Approximate values from a learned model for materials that may not exist

[ML-DFT-r2SCAN] Cu2NiCaSr2 [Cmcm]: transverse speed of sound = 2.01 km/s
[ML-r2SCAN+rVV10] K3TeCl [Pnma]: transverse speed of sound = 1.76 km/s
[ML-DFT-r2SCAN] C4H9NOS2 [P-1]: transverse speed of sound = 2.08 km/s
[ML-DFT-r2SCAN] RhLa3Ca [Pm-3m]: transverse speed of sound = 1.49 km/s